Estimates, from a fitted model

ML-estimated atomic volume [Å^3]
PdInY 21.5
K3NbBr8O24 16.15
GaAl4Se2 21.8
Na3ScV2O8 13.22
Na3Mo6As10O38 14.03
LiHoH2Se2O9 12.24
GaAs3N2O14 13.70
AgLiK2F6 14.09
V3Mn3KH2O12 12.31
H2Ti2P3O12 11.77
TlCr0.8Ir0.2Se2 22.8
YAsS2O8 13.57
Bi5Pd9O18 13.01
CdH10C4Se2Cl2 13.23
Li5LuSe2O8 11.94
HoAu2Si1.85In0.15 18.24